According to ML-r2SCAN shifted to the HSE06 gap with spin–orbit coupling, Cs₂CuNiBiAs (F222) has an onset of direct absorption at 1 per μm of 1.0 eV.

At the ML-r2SCAN with spin–orbit coupling level, S₁₂H₂₁NO₂ (P1̄) shows a valence spin splitting coefficient α of 0.000 eV Å.

At the ML-r2SCAN+U shifted to the HSE06 gap level, NiFeCrO₄ (P2₁) shows a refractive index at long wavelengths of 2.2.

At the ML-r2SCAN meta-GGA level, MnNi₅ (Cm) shows a density of 8.8 g/cm³.

At the ML-r2SCAN with HSE06 band edges level, bismuth incorporated on the lead sublattice in Pb₃GeO₅ (P2₁) (remark: further charges may be stable) shows a transition level below conduction band (0/-1) of 0.4 eV.

According to ML-r2SCAN meta-GGA, IrAsTe (P2₁3) has a largest thickness coupling k2 of 0.0 %.

At the ML-r2SCAN meta-GGA level, CaB₄As₃ (P4/mmm) shows a daylight through a 10 nm film of 48 %.

At the ML-r2SCAN+U level, La₂Eu₃Cu₈Ni₁₂P₅ (P4/mmm) shows a magnon bandwidth of 3 meV.

According to ML-r2SCAN meta-GGA, PaMnC₂ (P4/nmm) has an elastic constant (C13) of 126 GPa.

At the ML-r2SCAN meta-GGA level, InAl4N5 (P21) shows a gap slope with pressure of 33 meV/GPa.

According to ML-r2SCAN meta-GGA, La₂Y₃Ga (Pmm2) has a reflectance (633 nm) of 60 %.

At the ML-r2SCAN meta-GGA level, Zr4FePt3 (Pmm2) shows a bulk over shear modulus of 3.6.

At the ML-r2SCAN meta-GGA level, Ga₂Fe₂Ge₆Ru₃ (Pc) (at T = 300 K) shows an isochoric heat capacity of 2.6 MJ/(m³ K).

According to ML-r2SCAN meta-GGA, BaAc4B6P4S10 (P-1) has a widest phonon gap of 166 cm-1.

According to ML-r2SCAN+rVV10, Sr₄Sb₂N (I4/mmm) has an elastic constant (C11) of 82 GPa.

According to ML-r2SCAN meta-GGA, VMo2OsAu4 (P-6) has a size of the spin polarisation at Fermi level of 1 %.

At the ML-r2SCANh level, MnCd₇Be₁₆S₂₄ (Pm) shows a density of 3.5 g/cm³.

At the ML-r2SCAN meta-GGA level, Yb₃Ge₈ (P1̄) shows a magnetic moment of 0.00 μB/atom.

At the ML-r2SCAN meta-GGA level, CaSnTiO5 (P21) shows a formation energy with spin-orbit coupling of -2.8 eV/atom.

According to ML-r2SCAN+U, Ce₂HfO₄Te (Pbcm) has a zero point energy of 49 meV/atom.

According to ML-r2SCAN meta-GGA, ZrNb(VO₄)₃ (R3c) has a vibrational free energy (298 K) of 41 meV/atom.

According to ML-r2SCAN meta-GGA, Li₂NiSi₅ (I4/mmm) has a cohesive energy of 4.0 eV/atom.

At the ML-r2SCAN meta-GGA level, PrTeS (I4/mmm) shows a least unscreened plasma energy over polarisations of 0.5 eV.

According to ML-r2SCAN+U, Bi₂CoTeO₈ (Cmmm) has an elastic constant (C13) of 111 GPa.

At the ML-r2SCAN+rVV10 level, Sr₃OTe₂ (Pnma) (at T = 300 K) shows a heat capacity weighted anharmonic linewidth percent of frequency of 1.8.

At the ML-r2SCAN meta-GGA level, Ni₂PtAu (P4/mmm) shows a states at Fermi level of 0.9 per eV per atom.

According to ML-r2SCAN meta-GGA, a CsLiMo₃O₁₀(1̄11) slab (P1) has an estimated gap at face of 3.2 eV.

At the ML-r2SCAN shifted to the HSE06 gap level, Ba₂IrTaO₆ (Fm3̄m) shows an onset of direct absorption at 1 per μm of 3.8 eV.

At the ML-r2SCAN meta-GGA level, GdZrIrO₆ (P3̄1c) shows a distance to the next valence band of its spin of 0.00 eV.

According to ML-r2SCAN meta-GGA, Ba2PdMg3Sn4 (P-4m2) has a cohesive energy with spin-orbit coupling of 3.1 eV/atom.

At the ML-r2SCAN+U level, Ba₅Fe₃O₁₂Cl (P6₃/m) shows an estimated least direct gap slope with log volume of 0.0 eV.

At the ML-r2SCAN shifted to the HSE06 gap level, YSc9Bi2Te12Se6 (P21/m) shows a refractive index at 589 nm (along c) of 4.2.